1. tetragonal Cu2ZnSiTe4(110)/trigonal ZrS2(0001): ML-r2SCAN+rVV10 with HSE06 band edges valence band offset E_v(film) − E_v(substrate) 1.21 eV
2. orthorhombic MoO3(100)/rhombohedral KBrO3(11-20): ML-r2SCAN+rVV10 with HSE06 band edges valence band offset E_v(film) − E_v(substrate) -1.89 eV
3. orthorhombic SrCaSi(100)/B3 CaSe(110): ML-r2SCAN+rVV10 with HSE06 band edges valence band offset E_v(film) − E_v(substrate) 2.61 eV
4. tetragonal LaOCl(001)/cubic LaP(100): ML-r2SCAN+rVV10 with HSE06 band edges valence band offset E_v(film) − E_v(substrate) -3.93 eV
5. cubic NaBr(110)/orthorhombic LaLuO3(100), coincidence cell 2: ML-r2SCAN+rVV10 with HSE06 band edges valence band offset E_v(film) − E_v(substrate) -0.87 eV
6. t-ZrO2(101)/tetragonal CuInS2(110): ML-r2SCAN+rVV10 with HSE06 band edges valence band offset E_v(film) − E_v(substrate) -2.87 eV
7. trigonal MgO2H2(0001)/tetragonal CuGaSe2(110): ML-r2SCAN+rVV10 with HSE06 band edges valence band offset E_v(film) − E_v(substrate) -0.15 eV
8. antifluorite Na2Te(111)/hexagonal ZnO(11-20): ML-r2SCAN+rVV10 with HSE06 band edges valence band offset E_v(film) − E_v(substrate) 1.15 eV
9. hexagonal Al5C3N(0001)/rhombohedral CuAlO2(11-20): ML-r2SCAN+rVV10 with HSE06 band edges valence band offset E_v(film) − E_v(substrate) 0.45 eV
10. orthorhombic Ca2Si(001)/orthorhombic Ca2SnO4(101), coincidence cell 2: ML-r2SCAN+rVV10 with HSE06 band edges valence band offset E_v(film) − E_v(substrate) 3.95 eV
11. monoclinic AlNbO4(20-1)/cubic PbSe(100): ML-r2SCAN+rVV10 with HSE06 band edges valence band offset E_v(film) − E_v(substrate) -2.55 eV
12. P63/mmc MoS2(0001) on Pnnm RuP2(010): ML-r2SCAN+rVV10 with HSE06 band edges valence band offset E_v(film) − E_v(substrate) 0.41 eV
13. P42/mnm MgF2(110) on P63/mmc WS2(0001): ML-r2SCAN+rVV10 with HSE06 band edges valence band offset E_v(film) − E_v(substrate) -5.99 eV
14. cubic PbSe(110)/orthorhombic NdRhO3(100): ML-r2SCAN+rVV10 with HSE06 band edges (remark: 4f levels left out) valence band offset E_v(film) − E_v(substrate) 0.74 eV
15. α-Zn2SiO4(11-20)/tetragonal CuGaS2(110): ML-r2SCAN+rVV10 with HSE06 band edges valence band offset E_v(film) − E_v(substrate) -2.49 eV
16. tetragonal Bi2O2Se(103)/orthorhombic SrZrO3(101): ML-r2SCAN+rVV10 with HSE06 band edges valence band offset E_v(film) − E_v(substrate) 1.74 eV
17. orthorhombic GeSe(100)/hexagonal ZnO(10-10): ML-r2SCAN+rVV10 with HSE06 band edges valence band offset E_v(film) − E_v(substrate) 2.04 eV
18. cubic SnF3(111)/cubic Si(111): ML-r2SCAN+rVV10 with HSE06 band edges valence band offset E_v(film) − E_v(substrate) -2.25 eV
19. F-43m CdS(110) on P-3m1 CaMg2Bi2(0001): ML-r2SCAN+rVV10 with HSE06 band edges valence band offset E_v(film) − E_v(substrate) -2.16 eV
20. Fm-3m SnTe(110) on I4/mcm SrS2(100), fit 2: ML-r2SCAN+rVV10 with HSE06 band edges valence band offset E_v(film) − E_v(substrate) 0.96 eV
21. rhombohedral perovskite CsGeI3(11-20)/cubic ZnS(100): ML-r2SCAN+rVV10 with HSE06 band edges valence band offset E_v(film) − E_v(substrate) 0.92 eV
22. zircon-type HfSiO4(100)/orthorhombic ScAlN2(010) [wurtzite (10-10)]: ML-r2SCAN+rVV10 with HSE06 band edges valence band offset E_v(film) − E_v(substrate) -3.00 eV
23. P63/mmc WS2(0001) on I4/mmm Sr2ZnN2(001): ML-r2SCAN+rVV10 with HSE06 band edges valence band offset E_v(film) − E_v(substrate) -0.76 eV
24. P-3m1 CaCd2As2(10-11) on R-3m RbErO2(10-14): ML-r2SCAN+rVV10 with HSE06 band edges (remark: 4f levels left out) valence band offset E_v(film) − E_v(substrate) 2.67 eV